Table 1. Selected properties of U1.2Ti1.8O6. ML-estimated energy of formation: -3.48 eV/atom